At room temperature the ML-estimated bulk modulus K of Ba0.2Sr0.8CuGe4O10 is approximately 86 GPa.